Neural-network predictions for real and hypothetical materials:

Task: estimate the ML-r2SCAN+rVV10 with HSE06 band edges result for manganese replacing iron in orthorhombic KFe2S3 (potassium iron sulfide) (Cmcm) (in the growth environment that most promotes this defect) (remark: further charges may be stable).
Answer: formation energy with Fermi level in mid gap 0.5 eV

Q: What does an ML model of the study of a defect (r2SCAN+rVV10, against HSE06's band edges) give for Se vacancy in K3SbSe4 (I-43m) (remark: further charges may be stable)?
A: The defect's formation energy in mid-gap, under the growth that favours it is 0.7 eV.

Q: What does an ML model of the study of a defect (r2SCAN, against HSE06's band edges) give for an interstitial lithium atom in tetragonal K7O2I2Br (I4/mmm) (remark: further charges may be stable)?
A: The defect's formation energy in mid-gap, under the growth that favours it is 0.4 eV.

Q: What does ML-r2SCAN+rVV10 with HSE06 band edges give for Cl on Br's site in Nb3SBr7 (P3m1) (in the growth that favours it most) (remark: further charges may be stable)?
A: The formation energy with Fermi level in mid gap is 0.0 eV.